β-Ga2O3/β-Al0.75In0.5Ga0.75O3 on β-Ga2O3(001) by an ML model of a dielectric-dependent hybrid + spin-orbit coupling (remark: this method failed a lab check) -> conduction-band offset (β-Al0.75In0.5Ga0.75O3 minus β-Ga2O3) 0.06 eV